{"formula": "La in Ag at 550 K", "xc": "ML-r²SCAN", "free energy of segregation to grain boundaries [eV]": -0.94}
{"formula": "rhombohedral SnBa₃S₄(011̄2) slab", "sg": "R3m, No. 160", "case": "from the bulk band edges", "xc": "ML-r²SCAN", "ionization potential [eV]": 3.76}
{"formula": "graphite-type C (0001) with a V (110) overlayer", "xc": "ML-r²SCAN+rVV10", "remark": "this method failed a lab check", "work of separation [J/m²]": 1.69}
{"formula": "ZnS₁₋ₓSeₓ (x = 0.6875)/In₀.₄₃₇₅Al₀.₅₆₂₅As₀.₄₃₇₅P₀.₅₆₂₅ interface, (001) orientation, at the in-plane lattice constant of In₀.₃₇₅Al₀.₆₂₅As", "xc": "ML-HSE06 + SOC", "remark": "this method failed a lab check", "electron barrier from the first layer into the second [eV]": 0.20}
{"formula": "amorphous Si48Ga7Se29Te16", "xc": "an ML model of a learned potential", "density [g/cm³]": 3.74}
{"formula": "orthorhombic ZrAg₂Rb₂S₄", "sg": "C222, No. 21", "case": "Ag vacancy diffusion, ion charge: 1, path: the easiest", "xc": "ML-r²SCAN on a learned potential's paths", "migration barrier [eV]": 0.80}
{"formula": "tetragonal Ti₅Si₄ (001) on trigonal Ge₂Sb₂Te₅ (0001)", "xc": "ML-r²SCAN+rVV10 with HSE06 band edges", "remark": "this method failed a lab check", "electron barrier [eV]": 0.10}
{"formula": "amorphous Hf36Mo29Zr20Si15 oxide", "xc": "ML-r²SCAN+rVV10", "remark": "a learned potential made the glass", "density [g/cm³]": 6.06}
{"formula": "orthorhombic Ca₉Ba₉Ge₆As₄", "sg": "Pma2, No. 28", "xc": "ML-r²SCAN", "formation energy [eV/atom]": -0.93}
{"formula": "MgSnSbP", "sg": "Cc", "case": "(100) surface, from the bulk band edges", "xc": "ML-r²SCAN+rVV10", "ionization potential [eV]": 5.09}
{"formula": "amorphous 80Ga₂O₃-20Ta₂O₅ (mol%)", "xc": "ML-r²SCAN+rVV10", "remark": "a learned potential made the glass", "Young's modulus [GPa]": 103}
{"formula": "Ga₂AsP (001)/Y₅Ge₃ interface", "xc": "ML-r²SCAN", "interface energy [J/m²]": -0.90}
{"formula": "amorphous Se₂₂Ge₁₆S₆₂", "xc": "ML-r²SCAN with HSE06's shift", "remark": "a learned potential made the glass; this method failed a lab check", "predicted Tauc gap [eV]": 2.18}
{"formula": "amorphous Ge9Si8Sb83", "xc": "ML-r²SCAN+D3", "remark": "a learned potential made the glass", "predicted gap without tail states [eV]": 1.09}
{"formula": "amorphous SiO2/HfO2 with an oxide layer of 50% Ba and 50% Ge", "xc": "ML-r²SCAN", "remark": "a learned potential made the glass; this method failed a lab check; the HfO2 is largely crystalline", "threshold shift [V]": -0.804}
{"formula": "O in Al at 550 K", "xc": "ML-r²SCAN", "free energy of segregation to grain boundaries [eV]": -0.33}